## tetragonal MgF₂ (100)/cubic Ge (110)
ML-r²SCAN+rVV10 with HSE06 band edges results
valence offset (film less substrate): -6.86 eV

## hexagonal YGa₂ (10-11)/trigonal Mg₄Ta₂O₉ (0001) interface, lattice match 2
ML-r²SCAN+rVV10 with HSE06 band edges results
remark: this method failed a lab check
electron barrier: 1.74 eV

## Nb2FeGa3 (space group P63/mmc), (11-22) surface
ML-DFT-r2SCAN results
surface energy: 1.90 J/m²

## AlFe₆In₇O₂₁ (space group P-3)
ML-DFT-HSE06 results
electronic permittivity: 4.59

## Sc₃Os on top of a-ZrO₂, with 4.5 O/nm² at the interface
ML-DFT-r2SCAN results
remark: a learned potential made the glass; this method failed a lab check
effective work function: 3.49 eV

## rock-salt NiO (100)/trigonal SiO₂ (10-10)
ML-r²SCAN+rVV10 with HSE06 band edges results
valence offset (film less substrate): 1.89 eV

## Al₂Ir₄Ni₆Zr₁₁ (space group I4/mmm)
ML-DFT-r2SCAN results
plasma frequency: 2.37 eV

## CsLiAg2Cl4 (space group I222)
ML-r²SCAN+rVV10 results
shear modulus: 7.5 GPa

## Ca₅LaSb₂ (space group I4/mcm)
ML-DFT-r2SCAN results
plasma frequency: 1.25 eV

## amorphous SiCNH (atomic ratio Si:C:N:H = 30:21:28:21, density 2.176 g/cm³)
ML-DFT-r2SCAN results
remark: a learned potential made the glass
static dielectric constant: 6.58

## Mn15Si6C (space group Pnma)
ML-DFT-r2SCAN results
plasma frequency: 1.62 eV

## C2/c Ta6S(001) on R-3m B6As(10-11)
ML-r²SCAN+rVV10 with HSE06 band edges results
remark: this method failed a lab check
electron barrier: 1.27 eV